ML estimates (not simulated directly):

With ML-r²SCAN, we obtain for the a-Al2O3–Cd3Pd interface (remark: a learned potential made the glass; this method failed a lab check) an effective work function of the metal on the dielectric of 3.94 eV. Calculations on Pt3Cu3CoTaSr6 in P2/m with ML-r²SCAN yield an E_f of -0.36 eV per atom.